Learned estimates of DFT results for real and hypothetical materials.

nickel gallium carbide Ni6Ga2C in Fm-3m by ML-DFT-r2SCAN → incompressibility 211 GPa
Cd2GeSiAs4 in P-43m by ML-r²SCAN+rVV10 → estimated band gap 0.00 eV
Mg in Mo at 400 K by ML-DFT-r2SCAN → ΔG_seg (bulk → GB) -0.58 eV
LiGe2Al in P4/mmm, (201) surface by ML-DFT-r2SCAN → surface energy 0.60 J m⁻²
barium mercury sulfide BaHg3S4 in R-3m, vacancy on the S sublattice by ML-DD-RSH-CAM (remark: further charges may be stable) → (+1/0) defect level above the top of the valence band 1.38 eV
P6_3mc CdBr2(0001) [4H polytype] on top of Fm-3m KI(110) by ML-r²SCAN+rVV10 with HSE06 band edges → valence band lineup (CdBr2 measured from KI) -1.81 eV
Al(Tc) alloy at 550 K by ML-DFT-r2SCAN → ΔG_seg (bulk → GB) -0.28 eV
Sn-doped hcp-Co at 900 K by ML-DFT-r2SCAN → ΔG_seg (bulk → GB) -0.55 eV
Ga2Cu3Si2Ag4Pd in Pmn2_1 by ML-DFT-r2SCAN → E_f -0.04 eV/atom
Nd5Se2S3I5 in C2/m by ML-DFT-r2SCAN → incompressibility 23.5 GPa
Li2FeV(P2O7)2 in P1 by ML-DFT-HSE06 → electronic contribution to the dielectric constant 2.89
Ta9O21(PO4) in I-4 by ML-GW (G0W0@HSE06) → estimated band gap 5.25 eV
ML ZrNCl in contact with NiSi2(110) by ML-r²SCAN+rVV10 → work per unit area to rigidly separate the interface 0.28 J m⁻²
Cu8Ni8Sb7Pt in Imm2, (121) surface by ML-RPBE → DFT (RPBE) adsorption energy for C* 2.94 eV
BaPbS4 in C2, S vacancy by ML-r²SCAN+rVV10 with HSE06 band edges (remark: further charges may be stable) → (0/-1) defect level above the top of the valence band 1.74 eV
AgAlO3 in Pmma by ML-DFT-r2SCAN → me* 1.11 m₀